Within ML-r²SCAN and r²SCAN+rVV10, LiSmTe2 (R-3m) is found to have a static dielectric constant of 21.1.
Within ML-r²SCAN, AmScPaInO6 (Imma) is found to have a static dielectric constant of 32.5.